Estimated by a model fitted to DFT

surrogate r2SCAN gives interstitial C diffusion in HfO2 (P21/c) (monoclinic, charge +2) a diffusion barrier of 1.28 eV.
ML-estimated r2SCAN predicts that Sb atom at an interstitial site carrying total charge +3 in θ-Al2O3 has a kinetic barrier to long-range diffusion of 1.32 eV.
surrogate r2SCAN predicts that Hf on the Zn site paired with a Zn vacancy [0] in ZnSe (F-43m) (zinc-blende) has a migration barrier of 1.64 eV.
estimated r2SCAN predicts that interstitial Mo diffusion in ZnS (F-43m) (zinc-blende, charge +3) has a migration barrier of 1.35 eV.
ML-DFT (r2SCAN) gives migration of the vanadium interstitial in hexagonal Si₃N₄ (P6₃/m) (β-phase, q = 0) a migration barrier of 0.71 eV.
estimated r2SCAN predicts that Si-site Mn with an adjacent Si vacancy in fluorite-type NiSi2 has an energy barrier for diffusion (excluding formation) of 1.79 eV.
ML-estimated r2SCAN gives interstitial S with charge 0 in hexagonal La2O3 a diffusion barrier of 0.93 eV.
estimated r2SCAN predicts that interstitial Re in the +3 charge state in InGaZnO4 (P2/m) (ordered crystalline) has a migration energy of 1.15 eV.
surrogate r2SCAN gives migration of interstitial chromium in BeO (P63mc) (wurtzite, charge +2) a hopping barrier for long-range diffusion of 1.96 eV.
ML-r2SCAN predicts that the interstitial Ni atom carrying total charge +4 in In2O3 (Ia-3) (bixbyite) has a diffusion barrier of 1.83 eV.
ML-r2SCAN predicts that As migration by the interstitial mechanism in C (Fd-3m) (diamond-cubic, charge +3) has an energy barrier for diffusion (excluding formation) of 3.26 eV.
ML-predicted r2SCAN predicts that Sn in interstitial configuration, q = +1 in 4H-SiC has a hopping barrier for long-range diffusion of 3.1 eV.